cubic BaO(100)/orthorhombic CsO(010) heterostructure by ML-r2SCAN+rVV10 with HSE06 band edges -> Ec(BaO) - Ec(CsO) -0.6 eV
tetragonal NbBO₄(110)/cubic BaSnO₃(100) heterostructure, fit 3 by ML-r2SCAN+rVV10 with HSE06 band edges -> Ec(NbBO₄) - Ec(BaSnO₃) 1.2 eV
monoclinic SrBi₂O₄(100)/cubic Rb₂TeCl₆(100) heterostructure, fit 3 by ML-r2SCAN+rVV10 with HSE06 band edges -> Ec(SrBi₂O₄) - Ec(Rb₂TeCl₆) 0.9 eV
trigonal HfS₂(0001)/tetragonal SeO₂(100) heterostructure by ML-r2SCAN+rVV10 with HSE06 band edges -> Ec(HfS₂) - Ec(SeO₂) -0.6 eV